Machine-learning estimates, not calculations

estimated r2SCAN gives the interstitial In atom [+3] in monoclinic HfO2 a migration barrier of 2.37 eV.
ML-predicted HSE06 predicts that a nearest-neighbor pair of interstitial manganese and indium at a silicon site in silicon has a charge-conserving binding energy for In_Si(-1) + Mn_i(+2) → In_Si–Mn_i(+1) of 1.15 eV.
ML-estimated HSE06 gives the Ba_Zr-P_Zr pair in monoclinic ZrO2 (remark: shallow levels aren't counted) a +1/-1 level relative to the VBM of 1.63 eV.
surrogate HSE06 gives O at a F site beside Be at a Ca site in fluorite CaF2 a binding energy in the neutral charge state of 0.72 eV.
surrogate HSE06 predicts that a complex of Y in place of one Ga atom and an extra, interstitial O atom in hexagonal GaN has a binding energy (positive if they attract) (between neutral defects) of 0.54 eV.
ML-r2SCAN predicts that Mn_i with charge 0 in SiC (space group F-43m) (3C) has a migration barrier of 2.58 eV.
estimated HSE06 predicts that a H interstitial beside Be on the Al site in α-Al2O3 has a binding energy (positive if they attract) (Be_Al(-1) + H_i(+1) → Be_Al–H_i(0)) of 1.23 eV.
ML-predicted HSE06 predicts that an extra, interstitial Mn atom beside As at a N site in wurtzite AlN has a reaction energy gain for As_N(0) + Mn_i(0) → As_N–Mn_i(0) of 0.34 eV.
ML-HSE06 predicts that Na substituting for B directly beside the Na_B substitutional defect in cubic BN has a pair binding energy (Na_B(-2) + Na_B(-2) → Na_B–Na_B(-4)) of -1.62 eV.
ML-estimated HSE06 gives Lu replacing a Zn atom next to a Na_Zn substitution in wurtzite ZnO a binding energy evaluated at the conduction band's bottom of 0.51 eV.
ML-predicted HSE06 predicts that Ru_i, q = +2 in ZnS (space group F-43m) (zinc-blende) has a migration barrier of 1.28 eV.
ML-estimated HSE06 gives Hf at a Mo site next to Lu replacing a Mo atom in bulk 2H-MoS2 (remark: shallow levels aren't counted) a transition level for -1/-2 relative to the VBM of 0.61 eV.